# A fitted model's guesses for possibly hypothetical materials

| Formula | Symmetry | System | Functional | Remark | Result |
|---|---|---|---|---|---|
| orthorhombic CaSO4(100)/rhombohedral Ge4As2Te7(0001) | - | - | ML-r2SCAN+rVV10 | this method failed a lab check | work of separation 0.2 J/m² |
| BaAlSi | P-6m2 | Al and Si on each other's sites, charge: 0 | ML-r2SCAN | - | energy to exchange two nearby atoms 0.4 eV |
| 4H-SiC channel with a Ge0.7Al0.3O1.85 dielectric | - | - | ML-r2SCAN with hybrid band edges | a learned potential made the glass; this method failed a lab check | electron barrier 0.2 eV |
| β-Al0.5In0.25Ga1.25O3/β-AlIn0.25Ga0.75O3 on β-AlIn0.25Ga0.75O3(−201) | - | - | an ML model of a dielectric-dependent hybrid + spin-orbit coupling | this method failed a lab check | electron barrier from the first layer into the second 0.4 eV |
| monolayer α-In2Se3 (tetrahedral In down)/PdTe2 interface | - | - | ML-r2SCAN+rVV10 with HSE06 band edges | this method failed a lab check | electron barrier 0.7 eV |
| triclinic CuTaF8 | P-1 | - | ML-HSE06 | - | estimated band gap 3.6 eV |
| interface between NiAl(110) and MoO2(100) (tugarinovite structure) | - | - | ML-r2SCAN+rVV10 | this method failed a lab check | work of separation 1.6 J/m² |
| hexagonal MnV(P2O7)2 | P-62m | - | ML-r2SCAN+U | - | estimated band gap 0.7 eV |
| tetragonal Rb4Na2Mo3Br15O3 | I4mm | - | ML-r2SCAN+U | - | shear modulus 7 GPa |
| tetragonal BaScCo4P4 (001) surface | P4/mmm | - | ML-r2SCAN | - | work function 1.6 eV |
| CaAlZnTePO5 | Pmc21 | - | ML-r2SCAN | without LO-TO splitting | top optical phonon 1064 cm-1 |
| monolayer ZrS3/Al(100) interface | - | - | ML-r2SCAN+rVV10 with HSE06 band edges | this method failed a lab check | electron barrier 0.1 eV |